PdSbS3 (P21/c)
functional: ML-r²SCAN+rVV10
bulk modulus: 32.7 GPa

CaMg7Ga7Co (Pmc21)
functional: ML-DFT-r2SCAN
bulk modulus: 56 GPa

Ge<sub>4</sub>Li<sub>3</sub>NaO<sub>10</sub> (C2/m)
functional: ML-r²SCAN+rVV10
bulk modulus: 96 GPa

C<sub>2</sub>H<sub>6</sub>NaO<sub>3</sub>VSe (P2<sub>1</sub>/c)
functional: ML-r²SCAN+rVV10
bulk modulus: 17.1 GPa

Al<sub>4</sub>Sc<sub>3</sub> (Immm)
functional: ML-DFT-r2SCAN
bulk modulus: 81 GPa

Mn7BeN2 (P4/mmm)
functional: ML-DFT-r2SCAN
bulk modulus: 122 GPa

Ga<sub>3</sub>S<sub>8</sub>ScTl<sub>4</sub> (Cc)
functional: ML-DFT-r2SCAN
bulk modulus: 26.7 GPa

In<sub>2</sub>O<sub>6</sub>Zn<sub>3</sub> (P2<sub>1</sub>/m)
functional: ML-DFT-r2SCAN
bulk modulus: 139 GPa

F<sub>7</sub>LaSn (P2<sub>1</sub>)
functional: ML-DFT-r2SCAN
bulk modulus: 35.2 GPa

C<sub>5</sub>H<sub>4</sub>O<sub>3</sub>N<sub>2</sub>S<sub>2</sub> (P-1)
functional: ML-DFT-r2SCAN
bulk modulus: 12.5 GPa

Fe<sub>5</sub>Si<sub>2</sub>Te<sub>2</sub> (P4<sub>2</sub>/m)
functional: ML-DFT-r2SCAN
bulk modulus: 57 GPa

Cu3SnS4 (I-42m)
functional: ML-DFT-r2SCAN
bulk modulus: 81 GPa

Nb<sub>14</sub>SnZn (P4/mmm)
functional: ML-DFT-r2SCAN
bulk modulus: 170 GPa

Ba<sub>3</sub>Ni<sub>3</sub>Pd (Imm2)
functional: ML-DFT-r2SCAN
bulk modulus: 31.4 GPa

Mo8Ga7Be (I4/mmm)
functional: ML-DFT-r2SCAN
bulk modulus: 195 GPa

CoCr<sub>6</sub>Ru<sub>8</sub>Sn (I4/mmm)
functional: ML-DFT-r2SCAN
bulk modulus: 215 GPa

MnIrPtGa (I-4m2)
functional: ML-DFT-r2SCAN
bulk modulus: 212 GPa

CrCs<sub>3</sub>H<sub>6</sub>O<sub>6</sub> (R-3c)
functional: ML-r²SCAN+U
bulk modulus: 23.4 GPa

KPrMgSe3 (Cmcm)
functional: ML-r²SCAN+rVV10
bulk modulus: 26.1 GPa

SrNdCuS3 (Pnma)
functional: ML-DFT-r2SCAN
bulk modulus: 60 GPa

O<sub>8</sub>SiSn<sub>3</sub> (Cmmm)
functional: ML-DFT-r2SCAN
bulk modulus: 223 GPa

Cu<sub>7</sub>GeO<sub>48</sub>Tm<sub>24</sub> (P1)
functional: ML-r²SCAN+U
bulk modulus: 165 GPa

PtZn<sub>3</sub> (Cm)
functional: ML-DFT-r2SCAN
bulk modulus: 143 GPa

Ta3W14In2Se (Amm2)
functional: ML-DFT-r2SCAN
bulk modulus: 170 GPa